According to ML-r²SCAN, Ge1 Lu1 Se3 [P-1] has a hole Fröhlich coupling constant of 1.43.
According to ML-r2SCAN+rVV10 and r2SCAN, Ba1 Cr2 S6 Sr2 [P-1] has a hole Fröhlich coupling constant of 3.2.
At the ML-r²SCAN level, MgZn2WO6 [R3] shows a hole Fröhlich coupling constant of 4.3.
At the ML-r²SCAN level, In4 N5 Y1 [Cmc2_1] shows a hole Fröhlich coupling constant of 1.13.
According to ML-r²SCAN, Ca2WSeO8 [Cmcm] has a hole Fröhlich coupling constant of 6.3.
At the ML-r²SCAN level, Bi3 Ge5 Pr9 Se18 Te6 [C2] shows a hole Fröhlich coupling constant of 1.42.
At the ML-r²SCAN level, Rb4UO2(PO4)2 [P42/nmc] shows a hole Fröhlich coupling constant of 14.8.
According to ML-r²SCAN, Al1 Ca2 Ga1 O5 [Cmc2_1] has a hole Fröhlich coupling constant of 5.3.